ML-r2SCAN+rVV10 predicts that amorphous P16Ge6Te37S41 (remark: a learned potential made the glass) has an average atomic coordination of 2.4.